Estimated by a model fitted to DFT

With surrogate r2SCAN+rVV10, we obtain for a film of ScB$_2$(0001) on AlN(0001)A (remark: this method failed a lab check: work of separation) a work of interfacial separation of 4.3 J/m2.